Estimates, from a fitted model

# ML-estimated band gap [eV]; ML-estimated formation enthalpy [eV per atom]; ML-estimated Vickers hardness [GPa]; ML-estimated volume per atom [Å³]; ML-estimated bulk modulus [GPa]
BaCaZnWO6: 3.60 -2.73 8.4 12.62 140
Tb2TlP7S16: 2.47 -0.76 1.75 23.5 25
Mg3Sb1.4As0.6: 0.79 -0.57 0.87 24.8 43
Rb4I2O: 2.40 -1.50 0.71 39.1 14
Cd3Te2IBr: 2.29 -0.65 0.86 33.7 22
CsErCdSe3 [Cmcm, orthorhombic]: 2.54 -1.55 1.53 30.8 25
Sr0.96Ba0.04Co2O2 [I4_1/amd, tetragonal]: 1.17 -1.66 6.1 13.90 90
Cu9P4O18F2: 2.97 -1.70 6.5 11.10 110
La4Si3S6O6: 4.22 -2.74 4.71 18.30 75
Hf0.06Zr0.94S2: 1.79 -1.77 2.52 22.6 38
Zn0.1Mn2.9O4: 2.18 -2.04 8.2 10.80 170
CsEuTe2: 1.24 -1.54 0.92 41.2 24
Li0.5Zn0.36Ge1.5Ga0.64N3: 3.39 -0.51 14.6 11.47 150
AgAl0.8Ga0.2Te2: 1.97 -0.41 1.89 29.6 43
RbSmSnSe4: 1.89 -1.32 1.64 31.6 22
CaEu2O4: 3.62 -3.38 6.8 14.56 120
Y0.24Sc0.76CuTe2: 0.47 -0.95 2.09 25.4 48
KSrAsSe4: 1.97 -1.04 1.15 30.1 21
Cs1.6Ag0.4O: 2.37 -1.15 1.28 29.1 26
Cs1.94N0.06ReH9: 4.80 -0.22 1.14 15.39 12
Na3Ca3P4B: 1.96 -0.84 3.41 23.3 38
Er4Si2Se3O7: 3.04 -3.13 7.0 14.92 120
Rb2NaInCl6: 4.65 -1.95 0.80 28.0 21
BaY1.75Tb0.25NiTe5: 0.50 -1.39 2.02 30.5 41